Surrogate-model predictions

compound; theory; remark; work of separation W_sep [J m⁻²]
orthorhombic Pd7Se4(010)/tetragonal AgTcO4(112) junction; ML-estimated r2SCAN+rVV10; this method failed a lab check: work of separation; 0.78
half-Heusler YNiSb(100)/antifluorite K2S(111) junction; ML-estimated r2SCAN+rVV10; -; 0.74
β-DyH2(110)/cubic VN(100) junction; ML-estimated r2SCAN+rVV10; -; 1.76
Im-3m Li(111) on Cmcm TiSi2(001); ML-estimated r2SCAN+rVV10; -; 1.78
Im-3m Ta(111) on Pm-3m Ni3Si(111); ML-estimated r2SCAN+rVV10; -; 4.64
interface between Ir(111) and rock salt-structured NbN(001); ML-estimated r2SCAN+rVV10; this method has passed no lab check, and failed one on pairs that react; 3.76
tetragonal Pt3Ge(211)/hexagonal SrPd5(0001) junction; ML-estimated r2SCAN+rVV10; -; 3.3
cubic TiIr3(110)/tetragonal NbPd3(101) junction; ML-estimated r2SCAN+rVV10; -; 5.69